ML-optB88-vdW predicts that Ni2ZnGa in Fm-3m has a formation energy of -0.4 eV per atom.
ML-HSE06, on the structure from HSEsol predicts that LaTa2O5N in Pc has a high-frequency dielectric constant (HSE06) of 5.3.
ML-r2SCAN+rVV10, quasi-harmonic to first order predicts that La8Ta24Zn3Ga in I4/mmm has an average linear CTE at room temperature (r2SCAN) of 8 ppm/K.
an ML model of the study of a defect (r2SCAN, against HSE06's band edges, with one trapped carrier's self-interaction removed) predicts that Sn on Ca's site in CaPtSiO5 in P212121 (remark: further charges may be stable) has a defect formation energy E_f (E_F at midgap, most favorable chemical potentials) of 1.7 eV.
ML-r2SCAN+rVV10 with HSE06 band edges predicts that BaNiO3 (11-20) [P63/mmc] with a Ni (111) [Fm-3m] overlayer (remark: this method failed a lab check) has a Schottky barrier height for electrons of 0.5 eV.
an ML model of the study of a defect (r2SCAN, against HSE06's band edges, with one trapped carrier's self-interaction removed) gives a silicon-for-aluminum substitution (SiAl) in ordered AlSb0.125As0.875 in F-43m (remark: further charges may be stable) a defect formation energy E_f (E_F at midgap, most favorable chemical potentials) of 0.5 eV.
ML-HSE06 with spin–orbit coupling predicts that In0.375Ga0.625As0.375Sb0.625/In0.75Al0.25As on In0.375Ga0.625Sb(001) (remark: this method failed a lab check) has a conduction-band offset (second layer minus the first layer) of -0.1 eV.
an ML model of a dielectric-dependent hybrid with spin–orbit coupling predicts that β-Al0.75In0.25GaO3/β-Al1.5In0.25Ga0.25O3 on β-AlIn0.25Ga0.75O3(001) (remark: this method failed a lab check) has a valence-band offset (first layer minus the second layer) of 0.3 eV.
ML-DFT-r2SCAN gives RbIn10Pd6Rh3 in P4/mmm a bulk modulus K of 62 GPa.
ML-DFT-r2SCAN gives Ca3Y2Sb4 in I4/mmm an estimated bandgap energy of 0.0 eV.
ML-r2SCAN+U gives FeZrSbS6 in C2 an estimated bandgap energy of 0.7 eV.
ML-DFT-r2SCAN predicts that the (11-20) surface plane of PtAuIn4 in P63 has an adsorption energy E_ads of F at the r2SCAN level of -0.8 eV.
ML-r2SCAN+rVV10 gives LaLuO3 (100) [Pnma] deposited on SrTiN2 (001) [P4/nmm] (remark: this method failed a lab check) a work of separation of 0.9 J/m^2.
ML-r2SCAN+rVV10 predicts that silicon titanium strontium oxide glass (Ti/(Si+Ti+Sr) = 0.16, Sr/(Si+Ti+Sr) = 0.12) (remark: a learned potential made the glass) has an energy of formation from the elements of -3.1 eV per atom.
ML-DFT-r2SCAN gives Si2Bi6Te21Ru2Pb12 in P21 a modulus of rigidity (G) of 16 GPa.
ML-r2SCAN+rVV10 with HSE06 band edges gives P21/m In6S7(100) on Fd-3m Si(110) a valence-band offset (film minus the substrate) of 0.2 eV.